{"compound": "Mg3InP3", "space_group": "Pnma, orthorhombic", "system": "(102) facet, from the bulk band edges", "method": "ML-DFT-r2SCAN", "E_vac − E_VBM [eV]": 4.39}
{"compound": "AlInF6", "space_group": "Pm-3m", "system": "(100) surface, from the bulk band edges", "method": "ML-DFT-HSE06", "E_vac − E_VBM [eV]": 12.06}